Estimates, from a fitted model

Columns: ML-estimated heat of formation [eV/at.]; ML-estimated Debye θ [K]
BaCl6 = -1.29, 160
PtMn2 = -0.39, 330
Tb3Sc3In4O15 = -3.10, 460
ZnSN2 = 0.13, 370
Rb3N = 0.08, 100
GeCl2 (germanium dichloride) = -0.91, 180
Zr3Tl3SbBr18 = -1.27, 120
Cs3Li(MoO4)2 = -2.25, 210
Nb3Pd = -0.18, 310
Re2MoPb4O14 = -1.61, 200
Cs6Na5Gd3I20 = -1.66, 110
Cs2Cl4O11 = -0.54, 170
BeSeO4 (beryllium selenate) = -1.54, 400
Na3GaH6 = -0.18, 380
Y2Co (Fddd, #70) = -0.16, 210
BaZn11 = -0.19, 330
Ba3Sn4 = -0.70, 170
Si2Pt = -0.44, 360
FeMo6O13 = -1.99, 510
Sr2PF = -2.33, 300
Ag8TeS6 = -0.13, 160
Co3W5 = 0.01, 370
CsIO2 = -1.10, 150
K2TiO3 (potassium metatitanate) = -2.69, 370